# Predictions of a model fitted to DFT (not simulated directly)

ML-r²SCAN run on LaPdMg6 (space group P4/mmm) finished: unscreened plasma frequency = 4.11 eV
ML-r²SCAN run on CrGe4 (space group Im-3m) finished: unscreened plasma frequency = 4.16 eV
ML-r²SCAN run on Hf2NbB2 (space group P4/mbm) finished: unscreened plasma frequency = 4.35 eV
ML-r2SCAN+rVV10 run on K3Pb2CeSe6 (space group P1) finished: unscreened plasma frequency = 0.77 eV
ML-r²SCAN run on Y2Ni3IrSi4 (space group P-4m2) finished: unscreened plasma frequency = 4.16 eV
ML-r²SCAN run on Ta5FeAs4Pt4Au2 (space group P4/mmm) finished: unscreened plasma frequency = 3.20 eV
ML-r²SCAN run on Mg8GaP2 (space group Immm) finished: unscreened plasma frequency = 4.23 eV
ML-r²SCAN run on Ni3Ir (space group I4/mmm) finished: unscreened plasma frequency = 5.20 eV
ML-r²SCAN run on Sc3Pd2Zn2Ge4 (space group Immm) finished: unscreened plasma frequency = 2.79 eV
ML-r²SCAN run on KAu2Cd3 (space group P6/mmm) finished: unscreened plasma frequency = 6.08 eV
ML-r²SCAN run on MgK6Cu2 (space group C2/m) finished: unscreened plasma frequency = 3.17 eV
ML-r²SCAN run on TaMo2 (space group Cmcm) finished: unscreened plasma frequency = 6.84 eV
ML-r²SCAN run on SrAu4ZnIn (space group I-4m2) finished: unscreened plasma frequency = 5.12 eV
ML-r²SCAN run on Sc6O5Br (space group C2/m) finished: unscreened plasma frequency = 3.20 eV
ML-r²SCAN run on SrPd2Al9 (space group I41/amd) finished: unscreened plasma frequency = 3.54 eV
ML-r²SCAN run on tricopper arsenide (space group Pm-3m) finished: unscreened plasma frequency = 7.77 eV
ML-r²SCAN run on La3MgSc8CuC8 (space group C2/m) finished: unscreened plasma frequency = 1.60 eV
ML-r²SCAN run on Li4HfBe2Ni5C11 (space group C2/m) finished: unscreened plasma frequency = 2.38 eV
ML-r²SCAN run on Zr5Co5Bi3 (space group R3m) finished: unscreened plasma frequency = 1.28 eV
ML-r²SCAN run on Ba8La8Al2In3 (space group Immm) finished: unscreened plasma frequency = 1.40 eV
ML-r²SCAN run on Mg6Au7 (space group R-3m) finished: unscreened plasma frequency = 5.57 eV
ML-r²SCAN run on SrFe2H2 (space group P-3m1) finished: unscreened plasma frequency = 1.87 eV
ML-r²SCAN run on AuAl2 (space group P3m1) finished: unscreened plasma frequency = 6.51 eV
ML-r2SCAN+rVV10 run on Be3V3Sb9Au16 (space group Pm) finished: unscreened plasma frequency = 2.57 eV
ML-r²SCAN run on Zr2CoZn (space group P4/mmm) finished: unscreened plasma frequency = 3.03 eV
ML-r²SCAN run on ScRh3Sb2 (space group P-4m2) finished: unscreened plasma frequency = 3.28 eV
ML-r²SCAN run on ordered Y2GeSe0.5S0.5 (space group P2/m) finished: unscreened plasma frequency = 2.14 eV
ML-r2SCAN, from the Fermi surface run on Al2TiN2 (space group P-6m2) finished: mean plasma energy ħω_p = 3.56 eV
ML-r²SCAN run on YNiRuLi2 (space group I-4m2) finished: unscreened plasma frequency = 4.11 eV
ML-r²SCAN run on Al2VRh9 (space group P4/mmm) finished: unscreened plasma frequency = 4.64 eV
ML-r²SCAN run on Hf3PN6 (space group Cmc21) finished: unscreened plasma frequency = 2.22 eV
ML-r²SCAN run on Sc3PdO (space group I4/mcm) finished: unscreened plasma frequency = 2.53 eV